Estimates from a network trained on simulations for known or invented materials:

ML-r2SCAN predicts that Sr₃Ca₃Mn₄ in Amm2, no. 38 has a DOS at E_F of 0.75 per eV per atom.